rhombohedral MgCN2(01-12)/tetragonal SnO2(100) heterostructure | ML-r2SCAN+rVV10 with HSE06 band edges | valence band discontinuity ΔEv (positive if higher in MgCN2) 1.86 eV
Zn solute in Ir at 500 K | ML-DFT (r2SCAN) | free energy of grain boundary segregation -0.32 eV